| Formula | Space group | Functional | Result |
|---|---|---|---|
| Ni2Sn2Sr(321) slab | I4/mmm | ML-RPBE | DFT (RPBE) adsorption energy for O* -0.40 eV |
| Ca2MnSe3 | Cmcm | ML-r²SCAN+rVV10 | me* 0.67 m_0 |